compound	space group	case	theory	ionization potential [eV]
ScAs	F-43m	(100) surface, from the bulk band edges	ML-HSE06	5.67
orthorhombic indium molybdate (In2Mo3O12)	Pma2	(0 0 1) slab, from the bulk band edges	ML-HSE06	10.15
Cu4ZrS4	Cmm2	(010) surface, from the bulk band edges	ML-r2SCAN+rVV10	5.59
triclinic P2H10Ga2Ge4N2O12	P-1	(2 0 1) slab, from the bulk band edges	ML-r2SCAN+rVV10	7.14